# Learned estimates of DFT results for materials that may not exist (not first-principles results)

Formula; Space group; Case; Functional; Remark; Result
Sr2TiO4; P21/c; interstitial H; an ML model of the study of a defect (r²SCAN, against HSE06's band edges); further charges may be stable; defect's formation energy in mid-gap, under the growth that favours it 0.8 eV
monoclinic In3ZnAs3Te; No. 8; Cd-on-In substitution, at the chemical potential limit most favorable to the defect; ML-r²SCAN+rVV10 with HSE06 band edges; further charges may be stable; formation energy with Fermi level in mid gap 0.4 eV
tetragonal K2N3Br; No. 127; antisite K on the N sublattice, at the chemical potential limit most favorable to the defect; ML-r²SCAN with HSE06 band edges; further charges may be stable; formation energy with Fermi level in mid gap 2.9 eV
tetragonal zinc tetraphosphide; No. 92; Se-on-P substitution, at the chemical potential limit most favorable to the defect; ML-r²SCAN with HSE06 band edges; further charges may be stable; formation energy with Fermi level in mid gap 1.1 eV
orthorhombic magnesium dititanate; No. 63; Li-on-Mg substitution, at the chemical potential limit most favorable to the defect; ML-r²SCAN with HSE06 band edges; further charges may be stable; formation energy with Fermi level in mid gap 0.6 eV
orthorhombic PdBaS2; No. 63; Na interstitial, at the chemical potential limit most favorable to the defect; ML-r²SCAN+rVV10 with HSE06 band edges; further charges may be stable; formation energy with Fermi level in mid gap 0.8 eV
monoclinic SrLiB3S6; No. 9; N-on-S substitution, at the chemical potential limit most favorable to the defect; ML-r²SCAN+rVV10 with HSE06 band edges; further charges may be stable; formation energy with Fermi level in mid gap 2.2 eV
β-nickel diphosphate; -; Mg-on-Ni substitution, at the chemical potential limit most favorable to the defect; ML-r²SCAN with HSE06 band edges; further charges may be stable; formation energy with Fermi level in mid gap 0.1 eV
ZrS2; R-3m; Sn on Zr's site, in the growth that favours it most; ML-r²SCAN+rVV10 with HSE06 band edges; further charges may be stable; formation energy with Fermi level in mid gap 0.4 eV
rhombohedral MgGeTe2; No. 166; Al-on-Ge substitution, at the chemical potential limit most favorable to the defect; ML-r²SCAN+rVV10 with HSE06 band edges; further charges may be stable; formation energy with Fermi level in mid gap 0.4 eV
InSnSiN3; P21/m; Mg on In's site; an ML model of the study of a defect (r²SCAN, against HSE06's band edges, with one trapped carrier's self-interaction removed); further charges may be stable; defect's formation energy in mid-gap, under the growth that favours it 0.5 eV
monoclinic BiNdBa2O6; No. 12; Nb-on-Bi substitution; an ML model of the study of a defect (r²SCAN, against HSE06's band edges, with one trapped carrier's self-interaction removed); further charges may be stable; defect's formation energy in mid-gap, under the growth that favours it 0.5 eV
monoclinic HgCu2PTeS3; No. 8; vanadium-on-Cu substitution; an ML model of the study of a defect (r²SCAN, against HSE06's band edges); further charges may be stable; defect's formation energy in mid-gap, under the growth that favours it 2.1 eV
monoclinic Al4Si2C5; No. 14; B-on-Si substitution; an ML model of the study of a defect (r²SCAN, against HSE06's band edges); further charges may be stable; defect's formation energy in mid-gap, under the growth that favours it 2.0 eV
monoclinic BiY3O3; No. 12; Ca-on-Y substitution, at the chemical potential limit most favorable to the defect; ML-r²SCAN with HSE06 band edges; further charges may be stable; formation energy with Fermi level in mid gap -0.5 eV
CuGa3As2Se2; P-4m2; Mg on Cu's site, in the growth that favours it most; ML-r²SCAN with HSE06 band edges; further charges may be stable; formation energy with Fermi level in mid gap 0.3 eV